Sc7GaO12 [C2/c], O migration by the vacancy mechanism, charge: -2, path: the easiest / ML-r²SCAN on a learned potential's paths / migration energy ΔE$_m$ 1.02 eV
amorphous As13S54Si33 / ML-r²SCAN with HSE06's shift (remark: a learned potential made the glass; this method failed a lab check) / estimated Tauc band gap 2.71 eV
CuNiP2O7 [P-1] / ML-r²SCAN and HSE06 / static relative permittivity 7.3
AgFeSe$_2$ [Ibam], (141) face / ML-r2SCAN / ionization energy 5.66 eV